Estimated by a model fitted to DFT

[estimated r²SCAN+rVV10] Fe2B(211) with an AuSn4(001) overlayer: ideal work of separation = 2.09 J/m2
[estimated r²SCAN+rVV10] CaGeN2(001) with a ScPd3(100) overlayer (remark: this method failed a lab check: work of separation): ideal work of separation = 2.89 J/m2
[estimated r²SCAN+rVV10] Pnma HfSi(001) on Pm-3n Nb3Au(110): ideal work of separation = 3.74 J/m2
[estimated r²SCAN+rVV10] Pm-3m LaZn(100) on Pnma NiGe(011): ideal work of separation = 2.78 J/m2
[estimated r²SCAN+rVV10] PtIn2(111) with a Rh(111) overlayer: ideal work of separation = 2.74 J/m2
[estimated r²SCAN+rVV10] Pb(001)/TiN(001) (rock salt type) interface (remark: this method has passed no lab check, and failed one on pairs that react): ideal work of separation = 0.8 J/m2
[estimated r²SCAN+rVV10] NbGe2(10-10) with a ZrPtGe(001) overlayer: ideal work of separation = 2.85 J/m2
[estimated r²SCAN+rVV10] Fm-3m Pt(111) on P4/mmm FeNi(101): ideal work of separation = 4.85 J/m2
[estimated r²SCAN+rVV10] TiC(100) with a LaPd3(100) overlayer: ideal work of separation = 3.05 J/m2
[estimated r²SCAN+rVV10] Fm-3m NbN(100) on Fm-3m NaH(100) (remark: this method failed a lab check: work of separation): ideal work of separation = 0.73 J/m2
[estimated r²SCAN+rVV10] Sb2TeSe2(0001) with a CdCN2(01-12) overlayer: ideal work of separation = 0.37 J/m2
[estimated r²SCAN+rVV10] MgTe2(100) with a LiOH(001) overlayer: ideal work of separation = 0.19 J/m2
[estimated r²SCAN+rVV10] P6/mmm VB2(10-12) on P63/mmc Ru(10-10): ideal work of separation = 4.89 J/m2
[estimated r²SCAN+rVV10] Cu2ZnSnSe4(100) with a Fe2B(001) overlayer (remark: this method failed a lab check: work of separation): ideal work of separation = 2.14 J/m2
[estimated r²SCAN+rVV10] TaGe2(10-11) with a Ru(10-10) overlayer: ideal work of separation = 4.13 J/m2
[estimated r²SCAN+rVV10] ZnCr2O4(100) with a PdCoO2(01-12) overlayer (remark: this method failed a lab check: work of separation): ideal work of separation = 1.74 J/m2